Estimated by a model fitted to DFT

Task: estimate the surrogate HSE06 result for the Li-Te pair (Li_i–Te_O) in baddeleyite-type HfO2.
Answer: binding energy Eb (Te_O^{0} + Li_i^{+} -> (Te_O–Li_i)^{+}, energy cost of separating the pair) 0.3 eV

Q: What does ML-HSE06 give for the Fe-Cl pair (Fe_i–Cl_C) in 4H-SiC?
A: The binding energy Eb (Cl_C^{2+} + Fe_i^{+} -> (Cl_C–Fe_i)^{3+}, energy cost of separating the pair) is -0.11 eV.

Q: What does ML-estimated HSE06 give for the C-Sc pair (C_i–Sc_Zr) in m-ZrO2?
A: The binding energy Eb (Sc_Zr^{-} + C_i^{4+} -> (Sc_Zr–C_i)^{3+}, energy cost of separating the pair) is 1.47 eV.